- a-SiO$_2$/a-HfO$_2$ (oxide layer: 75% Nb + 25% Gd): ML-r2SCAN (remark: a learned potential made the glass; this method failed a lab check; the HfO2 is largely crystalline) threshold shift -0.186 V
- a-SiO$_2$/a-HfO$_2$ (oxide layer: 50% Be + 50% La): ML-r2SCAN (remark: a learned potential made the glass; this method failed a lab check; the HfO2 is largely crystalline) threshold shift -0.354 V
- a-SiO$_2$/a-HfO$_2$ (oxide layer: 75% Ba + 25% Lu): ML-r2SCAN (remark: a learned potential made the glass; this method failed a lab check; the HfO2 is largely crystalline) threshold shift -1.128 V
- a-SiO$_2$/a-HfO$_2$ (oxide layer: 75% Ca + 25% Ge): ML-r2SCAN (remark: a learned potential made the glass; this method failed a lab check; the HfO2 is largely crystalline) threshold shift -0.689 V